Rough figures, taken from calculations and perturbed at random

approximate HSE06 predicts that the O vacancy next to a F-for-O substitution in sapphire (Al₂O₃) has a (+2/+1) level's depth below the conduction band minimum of 4.47 eV.
approximate HSE06 gives Al on Ga's site next to Mg on Ga's site in β-Ga2O3 in C2/m a (0/−1) level's depth below the conduction band minimum of 3.41 eV.
approximate HSE06 predicts that Ba on Hf's site next to interstitial Li in monoclinic HfO2 in P21/c (remark: the host may rearrange around Ba_Hf–Li_i(+1)) has a (+1/−1) level's depth below the conduction band minimum of 4.62 eV.
approximate HSE06 gives a Mg-for-Si substitution next to an Al-for-Si substitution in 4H-SiC a (−1/−2) level's depth below the conduction band minimum of 1.78 eV.
approximate HSE06 predicts that a N-for-O substitution next to an Al-for-Y substitution in cubic Y₂O₃ in Ia-3 has a (+4/+3) level's depth below the conduction band minimum of 4.08 eV.
approximate HSE06 gives the Sn vacancy next to a Ta-for-Sn substitution in rutile SnO₂ (remark: Ta_Sn–v_Sn(+2) can rearrange into a lower defect; the host may rearrange around Ta_Sn–v_Sn(+2); a lower state of Ta_Sn–v_Sn(+2) may be missing; Ta_Sn–v_Sn(+1) can rearrange into a lower defect; the host may rearrange around Ta_Sn–v_Sn(+1); Ta_Sn–v_Sn can rearrange into a lower defect) a (+2/+1) level's depth below the conduction band minimum of 1 eV.
approximate HSE06 gives a Mg-for-Zn substitution next to a Li-for-Zn substitution in InGaZnO₄ in P2/m (ordered mixed crystal) a (0/−1) level's depth below the conduction band minimum of 2.68 eV.